| formula | method | remark | electron barrier [eV] |
|---|---|---|---|
| Cu3Au(111)–ML SnS2 interface | ML-r2SCAN+rVV10 with HSE06 band edges | this method failed a lab check | 0.2 |